CdWHfN4(11-20) surface (space group R3m, no. 160) was studied in ML-r2SCAN, where its ionization potential equals 4.74 eV. Within ML-r2SCAN+rVV10, MnS (100) with an YSi (111) overlayer (remark: this method failed a lab check) is found to have a work of separation of 1.10 J/m². Ho5Cr3Cu6Ir6 (space group C2/m, no. 12) was studied in ML-r2SCAN, where its plasma frequency equals 1.98 eV. Within ML-r2SCAN, MgHgSn2(SO4)6 (space group R3, no. 146) is found to have a formation energy of -1.54 eV/atom. Within ML-r2SCAN+rVV10 with HSE06 band edges, ML BiOCl on a Ti2CCl2 electrode (remark: this method failed a lab check) is found to have an electron barrier of 0.04 eV. Y2CoRhGa(011) surface (space group Imm2, no. 44) was studied in ML-RPBE, where its adsorption energy of H by RPBE equals -0.67 eV. a-ZrO2-Sc2O3 (molar ratio 73.4:26.6) was studied in ML-r2SCAN with HSE06's shift (remark: a learned potential made the glass; this method failed a lab check), where its estimated Tauc gap equals 5.16 eV. AgCr2Se4 (space group Fd-3m, no. 227) was studied in ML-r2SCAN, where its plasma frequency equals 2.25 eV. Within ML-r2SCAN, Ir4CuGa3 (space group I4/mmm, no. 139) is found to have an estimated band gap of 0.00 eV. A missing Y atom (VY) in YMgZrN3 (space group Cmcm, no. 63) (in the growth that favours it most) was studied in ML-r2SCAN with HSE06 band edges (remark: further charges may be stable), where its formation energy with Fermi level in mid gap equals 4.92 eV. Within ML-r2SCAN, a Bi3W gate electrode on HfO2 (remark: a learned potential made the glass) is found to have a unrelaxed work of separation of 0.22 J/m². Zn2SiO4 (space group Fddd) was studied in ML-r2SCAN (remark: without LO-TO splitting), where its highest zone-center phonon equals 984 cm-1.